A fitted model's guesses for real and hypothetical materials (not simulated directly)

Task: estimate the ML-DFT-r2SCAN result for Fe2NbLiSiP in P4/nmm.
Answer: formation energy -0.51 eV per atom

Q: What does ML-DFT-r2SCAN give for NaBiF4 in P4/mmm?
A: The formation energy is -2.76 eV per atom.

Task: estimate the ML-r²SCAN+rVV10 result for Cu3InO6 in R-3m.
Answer: formation energy -0.79 eV per atom

Q: What does ML-DFT-r2SCAN give for Bi3PdCa3 in Pmn21?
A: The formation energy is -0.83 eV per atom.